Estimated by a model fitted to DFT

- film of Pm$\bar{3}$m LaZn(110) on P6$_{3}$/mmc dysprosium(0001): surrogate r2SCAN+rVV10 interface separation energy 2.02 J m⁻²
- film of Pnma dinickel germanide (001) on F$\bar{4}$3m gallium nitride (110): surrogate r2SCAN+rVV10 (remark: this method failed a lab check: work of separation) interface separation energy 2.31 J m⁻²